Estimates, from a fitted model

For each compound: ML-estimated band gap energy [eV]; ML-estimated thermal conductivity κ [W/(m K)]; ML-estimated bulk modulus [GPa]; ML-estimated Debye temperature Θ_D [K]
Bi3AuO6 = 2.0, 1.4, 90, 241
RuSe1.748S0.152 = 0.9, 7.5, 150, 398
K3Ce0.02Y0.98P2O8 = 7.6, 1.9, 54, 423
Rb2PbBr3Cl3 = 2.3, 0.49, 13, 128
Cs3Cd2Cl6.65F0.35 = 4.8, 0.66, 24, 178
Na2Cd3S4 = 2.7, 1.7, 38, 231
BaHf0.73Zr0.27O3 = 4.9, 4.8, 160, 489
MnN2S2Sn2 (C2/m, monoclinic) = 1.4, 5.3, 76, 305